Formula	Space group	System	Functional	Energy of formation [eV]
ordered RbTa0.125Nb0.875O3	R3, rhombohedral	neutral tantalum vacancy (V_Ta), Ta-rich	ML-r2SCAN	14.78